Predictions of a model fitted to DFT for known or invented materials (not simulated directly).

ML-r2SCAN, of the electrons alone, at long wavelengths run on Sr2ZnGa2Si3O12 [Cm] finished: refractive index anisotropy (Δn) = 0.025
ML-r2SCAN meta-GGA run on Nb3TaZn2 [#127] finished: bulk-to-shear modulus ratio = 2.86
ML-r2SCAN meta-GGA run on Ta3Mn7FeAl [#83] finished: solar absorptivity of the opaque material = 40.2 %
ML-r2SCAN meta-GGA run on amorphous nickel-aluminum-boron (51 at.% Ni, 9 at.% Al and 40 at.% B) (remark: a learned potential made the glass) finished: average coordination number Z = 11.1
ML-r2SCAN meta-GGA run on LaScPd2Ga2 [P-3m1] finished: C13 = 63 GPa
ML-r2SCAN meta-GGA run on RuPtGaAl [#216] finished: cohesive energy with SOC = 5.13 eV atom⁻¹
ML-DD-r2SCANH run on SrCuMg30O32 [#88] finished: excess of the smallest direct bandgap over the fundamental bandgap at the DD-r2SCANH level = 0.102 eV
ML-r2SCAN meta-GGA run on Tb4Sn3Zn2 [#12] finished: DOS at the Fermi level = 0.416 per eV per atom